Estimates, from a fitted model

Columns: ML-estimated thermal conductivity [W m⁻¹ K⁻¹]; ML-estimated fusion temperature [kelvin]; ML-estimated bulk modulus [GPa]; ML-estimated volume per atom [Å³]; ML-estimated Debye temperature [K]
Mg8SiSn3 = 3.84, 1100, 44.9, 24.6, 385
Se2Te = 1.59, 630, 19.2, 28.2, 160
Ti2La2S2O5 = 2.64, 1900, 112, 15.85, 395
BaFZnHoS3 = 1.27, 1600, 60, 22.0, 287
CsGdO2 = 2.18, 1900, 76, 19.42, 282
TlCsSe = 0.463, 850, 15.5, 38.1, 107
O25Sb6Si2W4 = 1.63, 1200, 57, 13.58, 324
Mg0.4Tm0.001Mo1.599Se4 (space group C2/m) = 3.14, 1400, 61, 20.7, 237
Sn5Ag4Be2Se14 = 0.64, 960, 36.0, 25.1, 179
CaH4SeO6 = 1.37, 710, 40.0, 10.94, 357
SnGa2BaS6 = 0.91, 1300, 38.1, 24.4, 251
Bi12Fe4Ce = 1.27, 830, 63, 25.6, 165
TlSbO2 = 2.03, 910, 26.8, 19.50, 181
Sc0.94Yb0.06BO3 = 15.4, 2000, 168, 10.26, 672
In2MnNa6S7 = 1.44, 1100, 33.7, 23.5, 254
Nb0.97Hf0.03As = 9.1, 2200, 176, 17.40, 444